Surrogate-model predictions

| Compound | Theory | Remark | Separation work [J m⁻²] |
|---|---|---|---|
| Pm$\bar{3}$n V$_3$Si (100)/P6/mmm YB$_2$ (10$\bar{1}$1) junction | ML-r²SCAN+rVV10 | - | 3.15 |
| Cmcm CrB (010)/P2$_1$2$_1$2$_1$ KAs (001) junction | ML-r²SCAN+rVV10 | this method failed a lab check: work of separation | 0.81 |